Values estimated by a neural network for known or invented materials (not first-principles results).

* DyZr3N2 [P-1, no. 2]: ML-r2SCAN average linear thermal expansion coefficient at 300 K 6.6 ×10⁻⁶ K⁻¹
* CaSiB2S6 [R-3, no. 148], at 300 K: ML-r2SCAN lattice contribution to thermal conductivity in the isotopically pure limit 4.4 W/m-K
* Er3In18As4Os2Ru12 [P2/c, no. 13]: ML-r²SCAN+rVV10 B0 138 GPa
* (100)-oriented Li3Cd surface [Pm-3m, no. 221]: ML-r2SCAN workfunction 3.02 eV
* a-Ge47Hf53: ML-r²SCAN+rVV10 (remark: a learned potential made the glass) Young's modulus 117 GPa
* a-Ge29Sn7Si35Te29: ML-r²SCAN+rVV10 (remark: a learned potential made the glass) formation energy 0.10 eV per atom
* film of amorphous InTaO4 on 1L-MoS2: ML-r²SCAN with hybrid band edges (remark: a learned potential made the glass; this method failed a lab check) electron tunneling barrier 0.65 eV
* amorphous Te19As6S75: an ML model of a learned potential ρ_mass 3.07 g cm⁻³
* Ni2Ge3O8 [C2/m, no. 12]: ML-r2SCAN G 78 GPa
* ScPt8O14 [Pbam, no. 55]: ML-r2SCAN G 72 GPa
* Bi4Ge3O12 (bismuth germanate) [I-43d, no. 220], point defect Pd_Bi: ML-HSE06 (remark: further charges may be stable) acceptor ionization energy (0/-) 1.57 eV
* BaNiSn [Pnma]: ML-r2SCAN (remark: without LO-TO splitting) highest optical phonon frequency at Γ 214 cm⁻¹
* body-centered cubic Li (100) grown on cubic GeTe (111): ML-r²SCAN+rVV10 (remark: this method failed a lab check) work of separation (WoS) 1.59 J m⁻²
* (11-1)-oriented Co2Ga3 surface [C2/c, no. 15]: ML-r2SCAN workfunction 4.40 eV
* CdZnO2 [Pc, no. 7], point defect Mg_Cd: ML-HSE06 (remark: further charges may be stable) charge-state transition level (+/0) referenced to the VBM 0.01 eV
* lithium niobate-type LiTaO3 (10−10)–Al3Sc (111) interface: ML-r²SCAN+rVV10 with HSE06 band edges n-SBH 0.79 eV